Estimated by a model fitted to DFT

1. RbCl(100) [Fm$\bar{3}$m]/ZnSe$_2$(100) [Pa$\bar{3}$]: ML-estimated r2SCAN+rVV10 ideal work of separation 0.26 J/m²
2. Ia-3 AgSbF6(100) on Fm-3m RbBr(100): ML-estimated r2SCAN+rVV10 ideal work of separation 0.51 J/m²
3. LiPd(0001) [P$\bar{6}$m2]/Mg$_2$PN$_3$(100) [Cmc2$_1$]: ML-estimated r2SCAN+rVV10 (remark: this method failed a lab check: work of separation) ideal work of separation 1.11 J/m²
4. CuGaSe$_2$(101) [I$\bar{4}$2d]/PbTiO$_3$(110) [Pm$\bar{3}$m]: ML-estimated r2SCAN+rVV10 ideal work of separation 0.73 J/m²
5. AgGaS$_2$(101) [I$\bar{4}$2d]/LaOBr(001) [P4/nmm]: ML-estimated r2SCAN+rVV10 ideal work of separation 0.23 J/m²
6. YRh$_2$(100) [Fd$\bar{3}$m]/Cu$_2$ZnSnS$_4$(100) [I$\bar{4}$]: ML-estimated r2SCAN+rVV10 (remark: this method failed a lab check: work of separation) ideal work of separation 2.98 J/m²
7. SrGeTeO$_6$(11$\bar{2}$0) [P312]/YAlO$_3$(110) [Pnma]: ML-estimated r2SCAN+rVV10 ideal work of separation 2.23 J/m²
8. P42/mnm CrO2(101) on P63/mcm Nb5N6(0001): ML-estimated r2SCAN+rVV10 ideal work of separation 3.49 J/m²